Estimated by a model fitted to DFT

With ML-predicted r2SCAN+rVV10, we obtain for I-42d MgGeAs2(110) on Pbam Bi2Al4O9(100) a W_sep of 0.7 J/m2.
Calculations on a magnesium (0001) (P63/mmc)/TiRe (110) (Pm-3m) junction with ML-predicted r2SCAN+rVV10 yield a W_sep of 2.9 J/m2.
Calculations on a NbAu2 (11-20) (P6/mmm)/copper aluminum disulfide (101) (I-42d) junction with ML-predicted r2SCAN+rVV10 (remark: this method failed a lab check: work of separation) yield a W_sep of 1.6 J/m2.
Calculations on the indium (101)/niobium nitride (110) interface with ML-predicted r2SCAN+rVV10 (remark: this method has passed no lab check, and failed one on pairs that react) yield a W_sep of 2.1 J/m2.
Calculations on Pbcn FeAl3Si2(001) on Pa-3 PdAs2(100) with ML-predicted r2SCAN+rVV10 yield a W_sep of 2.4 J/m2.
With ML-predicted r2SCAN+rVV10, we obtain for Im-3m Fe(110) on I-42d MgSiAs2(101) (remark: this method failed a lab check: work of separation) a W_sep of 2.4 J/m2.
With ML-predicted r2SCAN+rVV10, we obtain for a titanium hydride (112) (I4/mmm)/tantalum (110) (Im-3m) junction a W_sep of 3.2 J/m2.
With ML-predicted r2SCAN+rVV10, we obtain for a lead telluride (111) (Fm-3m)/zinc selenide (111)B (F-43m) junction a W_sep of 0.7 J/m2.
Calculations on a platinum (111) (Fm-3m)/Mg2NF (100) (I41/amd) junction with ML-predicted r2SCAN+rVV10 (remark: this method failed a lab check: work of separation) yield a W_sep of 2.1 J/m2.
Calculations on a trichromium silicide (110) (Pm-3n)/ZrRh3 (110) (Pm-3m) junction with ML-predicted r2SCAN+rVV10 yield a W_sep of 5.6 J/m2.
Calculations on a palladium monotelluride (10-10) (P63/mmc)/chromium aluminum carbide (10-10) (P63/mmc) junction with ML-predicted r2SCAN+rVV10 yield a W_sep of 1.4 J/m2.
With ML-predicted r2SCAN+rVV10, we obtain for a chromium monoboride (111) (Cmcm)/magnesium germanium phosphide (110) (I-42d) junction (remark: this method failed a lab check: work of separation) a W_sep of 2.1 J/m2.
Calculations on a palladium silicide (10-10) (P-62m)/hafnium ditelluride (0001) (P-3m1) junction with ML-predicted r2SCAN+rVV10 yield a W_sep of 0.9 J/m2.
With ML-predicted r2SCAN+rVV10, we obtain for a titanium diselenide (0001) (P-3m1)/niobium monoxide (100) (Pm-3m) junction a W_sep of 1.9 J/m2.
Calculations on a Cu2CdSnTe4 (001) (I-42m)/rubidium manganese fluoride (100) (Pm-3m) junction with ML-predicted r2SCAN+rVV10 yield a W_sep of 0.5 J/m2.
With ML-predicted r2SCAN+rVV10, we obtain for an YPt2 (110) (Fd-3m)/strontium cyanamide (01-12) (R-3m) junction (remark: this method failed a lab check: work of separation) a W_sep of 1.2 J/m2.
With ML-predicted r2SCAN+rVV10, we obtain for a zinc oxide (10-10) (P63mc)/indium niobate (010) (P2/c) junction a W_sep of 1.8 J/m2.
With ML-predicted r2SCAN+rVV10, we obtain for R-3c AlF3(10-14) on P63/mmc BaAgSb(10-10) a W_sep of 0.6 J/m2.
With ML-predicted r2SCAN+rVV10, we obtain for a dysprosium dihydride (111) (Fm-3m)/CuAu (101) (P4/mmm) junction a W_sep of 2.2 J/m2.
With ML-predicted r2SCAN+rVV10, we obtain for P63/mmc Co(0001) on C2/c BiVO4(11-1) (remark: this method failed a lab check: work of separation) a W_sep of 1.2 J/m2.
Calculations on a SmSI (0001) (R-3m)/Sr2PdO3 (001) (Immm) junction with ML-predicted r2SCAN+rVV10 yield a W_sep of 0.4 J/m2.
Calculations on P-421c Pd4S(001) on P21/c TaON(100) with ML-predicted r2SCAN+rVV10 (remark: this method failed a lab check: work of separation) yield a W_sep of 1.6 J/m2.
With ML-predicted r2SCAN+rVV10, we obtain for Pnma Ru4Si3(001) on Fm-3m Ag(110) a W_sep of 2.8 J/m2.
With ML-predicted r2SCAN+rVV10, we obtain for P63/mmc Na3Sb(10-10) on I41/amd ThSiO4(110) a W_sep of 0.6 J/m2.